We used a machine-learned model to estimate what the named method would give for every value below; these are not calculations or measurements. Some random noise has been added.

The entry for Ca(111) deposited over chlorine at 5.2 atoms per nm² on Ti-terminated Ti2AlC(0001) (211 MAX structure) (remark: this method has passed no lab check, and failed one on pairs that react) records the ML-r2SCAN+rVV10 work of separation as 1.3 J/m².
At the ML-hybrid DFT (HSE06) level, the binding energy for neutral pair from neutral constituents (positive = bound) for H on S's site next to interstitial Na in 2H-WS2 (P63/mmc) is 1.7 eV.
With the ML-hybrid DFT (HSE06) functional, the total neutral-cluster binding energy for a vacancy with one Ge and three As on neighbouring lattice sites in diamond cubic elemental silicon works out to about 5.62 eV.
The E_bind (neutral defects, > 0 is attractive) obtained with ML-hybrid DFT (HSE06) for a complex of the oxygen vacancy and a calcium-for-scandium substitution in cubic scandium oxide is 4.20 eV.
As for a defect pair of the S interstitial and a Sc atom occupying a Ge lattice site (S_i–Sc_Ge) in α-quartz GeO2 (#152), the binding energy (positive if they attract) (between neutral defects) with ML-hybrid DFT (HSE06) comes out at 2.21 eV.
For a vacancy decorated with two P and two C on adjacent substitutional sites in Si, the ML-hybrid DFT (HSE06) vacancy-dopant cluster binding energy (amount by which the neutral cluster lies below all its isolated neutral parts) is about 4.8 eV.
Question: For the Er/Si(001) interface with substitutional tellurium on the Si site (remark: an idealized interface), what is the bulk-to-interface segregation energy in ML-DFT (r2SCAN)? Answer: -3.7 eV.
Note that the ML-DFT (r2SCAN) dopant segregation energy (positive if the dopant prefers the semiconductor interior to every interface site) for the Sn_Si substitutional defect at the interface of Si(001) with an overlayer of a-Lu0.8Ti0.2O1.6 (remark: an idealized interface; a learned potential made the glass) is 0.50 eV.
We report the ML-hybrid DFT (HSE06) complex binding energy (neutral defects, energy released on pairing) for a complex of vanadium in an interstitial position and a N vacancy defect in h-boron nitride (P63/mmc, No. 194) as 3.5 eV.
Using ML-hybrid DFT (HSE06), we find that the pairing energy for neutral defects (positive if bound) for a complex of P substituting for Zr and a Zr vacancy in baddeleyite (ZrO₂) is 3.92 eV.
Applied to the Cr3Si/Si(110) interface with an extra chlorine atom between lattice sites (remark: an idealized interface), ML-DFT (r2SCAN) gives the bulk-to-interface segregation energy as about -3.9 eV.
